Estimates, from a fitted model

For each compound: ML-estimated nanoindentation hardness [GPa]; ML-estimated Debye temperature [K]; ML-estimated heat of formation [eV/atom]; ML-estimated thermal conductivity [W/(m K)]; ML-estimated melting point [K]
H₄BrClO₄ = 0.427 210 -0.32 1.00 269
GeO₁.₂S₀.₈ = 4.86 310 -1.32 7.7 1127
YH1.75F0.15 = 4.67 480 -0.92 25.5 1472
Mo5SiC2 = 11.9 500 -0.23 17.8 2395
Y₂BIr₆ = 8.4 290 -0.65 7.3 2271
FW (Pm-3m, cubic) = 4.88 240 -0.80 20.8 1287